{"formula": "V3Tc on amorphous Al2O3 with 2 O/nm² between them", "xc": "ML-r2SCAN", "remark": "a learned potential made the glass", "unrelaxed interfacial separation energy per unit area [J/m²]": 2.56}
{"formula": "Ag3Ru on amorphous SiO2", "xc": "ML-r2SCAN", "remark": "a learned potential made the glass", "unrelaxed interfacial separation energy per unit area [J/m²]": 0.17}
{"formula": "Cr₃Mo gate electrode on HfO₂", "xc": "ML-r2SCAN", "remark": "a learned potential made the glass", "unrelaxed interfacial separation energy per unit area [J/m²]": 2.99}
{"formula": "Tl3Rh on amorphous ZrO2", "xc": "ML-r2SCAN", "remark": "a learned potential made the glass", "unrelaxed interfacial separation energy per unit area [J/m²]": 0.30}
{"formula": "crystalline MoWN₂ gate electrode on SiO₂", "xc": "ML-r2SCAN", "remark": "a learned potential made the glass", "unrelaxed interfacial separation energy per unit area [J/m²]": 1.12}
{"formula": "crystalline NbW gate electrode on ZrO₂", "xc": "ML-r2SCAN", "remark": "a learned potential made the glass", "unrelaxed interfacial separation energy per unit area [J/m²]": 3.30}
{"formula": "Ag₃Ti gate electrode on SiO₂", "xc": "ML-r2SCAN", "remark": "a learned potential made the glass", "unrelaxed interfacial separation energy per unit area [J/m²]": 0.41}
{"formula": "crystalline WN gate electrode on ZrO₂, with 4.5 interfacial O atoms per nm²", "xc": "ML-r2SCAN", "remark": "a learned potential made the glass", "unrelaxed interfacial separation energy per unit area [J/m²]": 4.22}
{"formula": "SbPb₃ gate electrode on SiO₂", "xc": "ML-r2SCAN", "remark": "a learned potential made the glass", "unrelaxed interfacial separation energy per unit area [J/m²]": 0.05}
{"formula": "AuTc gate electrode on Al₂O₃", "xc": "ML-r2SCAN", "remark": "a learned potential made the glass", "unrelaxed interfacial separation energy per unit area [J/m²]": 0.62}
{"formula": "crystalline Ti₃AuN₄ gate electrode on Al₂O₃", "xc": "ML-r2SCAN", "remark": "a learned potential made the glass", "unrelaxed interfacial separation energy per unit area [J/m²]": 1.30}
{"formula": "Al3W on amorphous Al2O3 with 4.5 O/nm² between them", "xc": "ML-r2SCAN", "remark": "a learned potential made the glass", "unrelaxed interfacial separation energy per unit area [J/m²]": 2.20}
{"formula": "Bi₃In gate electrode on ZrO₂", "xc": "ML-r2SCAN", "remark": "a learned potential made the glass", "unrelaxed interfacial separation energy per unit area [J/m²]": 0.33}
{"formula": "P3Re on amorphous SiO2", "xc": "ML-r2SCAN", "remark": "a learned potential made the glass", "unrelaxed interfacial separation energy per unit area [J/m²]": 0.44}
{"formula": "crystalline PdZn gate electrode on SiO₂", "xc": "ML-r2SCAN", "remark": "a learned potential made the glass", "unrelaxed interfacial separation energy per unit area [J/m²]": 0.23}
{"formula": "crystalline GaWN₂ gate electrode on Al₂O₃", "xc": "ML-r2SCAN", "remark": "a learned potential made the glass", "unrelaxed interfacial separation energy per unit area [J/m²]": 1.47}
{"formula": "crystalline HfTiC₂ gate electrode on HfSiO₄", "xc": "ML-r2SCAN", "remark": "a learned potential made the glass", "unrelaxed interfacial separation energy per unit area [J/m²]": 1.21}
{"formula": "crystalline Mo₃HfN₄ gate electrode on Al₂O₃", "xc": "ML-r2SCAN", "remark": "a learned potential made the glass", "unrelaxed interfacial separation energy per unit area [J/m²]": 1.67}
{"formula": "crystalline IrN gate electrode on Al₂O₃", "xc": "ML-r2SCAN", "remark": "a learned potential made the glass", "unrelaxed interfacial separation energy per unit area [J/m²]": 1.43}
{"formula": "crystalline MoHfC2 on amorphous HfO2", "xc": "ML-r2SCAN", "remark": "a learned potential made the glass", "unrelaxed interfacial separation energy per unit area [J/m²]": 1.94}
{"formula": "Cd₃Cu gate electrode on HfO₂", "xc": "ML-r2SCAN", "remark": "a learned potential made the glass", "unrelaxed interfacial separation energy per unit area [J/m²]": 0.56}
{"formula": "LuSn gate electrode on HfO₂", "xc": "ML-r2SCAN", "remark": "a learned potential made the glass", "unrelaxed interfacial separation energy per unit area [J/m²]": 2.70}
{"formula": "crystalline MoNbC₂ gate electrode on HfSiO₄", "xc": "ML-r2SCAN", "remark": "a learned potential made the glass", "unrelaxed interfacial separation energy per unit area [J/m²]": 0.85}
{"formula": "crystalline Re3Ti on amorphous ZrO2 with 4.5 O/nm² between them", "xc": "ML-r2SCAN", "remark": "a learned potential made the glass", "unrelaxed interfacial separation energy per unit area [J/m²]": 3.47}